Machine-learning estimates, not calculations

θ-Al2O3, 1NN complex of a single Al vacancy with C occupying one O site
functional: ML-estimated HSE06
association energy for C_O(0) + v_Al(-3) → C_O–v_Al(-3): 0.19 eV

baddeleyite-type HfO2, first-neighbour pair formed by one Al atom in place of a host Hf atom and substitutional P on the O site
functional: ML-predicted HSE06
remark: shallow levels aren't counted
E(+2/-2) − E_VBM: 3.01 eV

ZrO2, As on interstitial sites carrying total charge +1, monoclinic
functional: estimated r2SCAN
kinetic barrier to long-range diffusion: 2.55 eV

HfZrO4 (Pc), 1NN complex of Si occupying one Zr site with the N_O substitutional defect, an ordered alloy
functional: ML-HSE06
remark: shallow levels aren't counted
energy of the +7/+5 transition above the valence band top: 0.87 eV